crystalline Pb3AlN4 on amorphous Al2O3; ML-r²SCAN (remark: a learned potential made the glass); work per unit area to separate the interface without relaxation 1.12 J/m²
W₃Ca/a-HfSiO₄; ML-r²SCAN (remark: a learned potential made the glass); work per unit area to separate the interface without relaxation 2.09 J/m²
CdZn/a-Al₂O₃; ML-r²SCAN (remark: a learned potential made the glass); work per unit area to separate the interface without relaxation 0.56 J/m²
Ir₃Zr/a-ZrO₂; ML-r²SCAN (remark: a learned potential made the glass); work per unit area to separate the interface without relaxation 3.15 J/m²